Properties predicted by machine learning for materials that may not exist

crystal; space group; case; theory; remark; result
germanium phosphide; C2/m; selenium dopant on a phosphorus site, optimal growth conditions for forming the defect; ML-r2SCAN+rVV10 with HSE06 band edges; further charges may be stable; ΔHf (EF = E_VBM + Eg/2) 0.86 eV
ytterbium aluminum bismuth oxide Yb8AlBi7O24; R-3c; -; ML-r2SCAN; -; B0 108 GPa
I-42d CuInS2(110) on I-42d CuBS2(101); -; -; ML-r2SCAN+rVV10 with HSE06 band edges; -; valence band discontinuity ΔEv (positive if higher in CuInS2) 0.10 eV
Fe4CoGa5; P4/mmm; (110) surface; ML-r2SCAN; -; specific surface energy 1.45 J/m2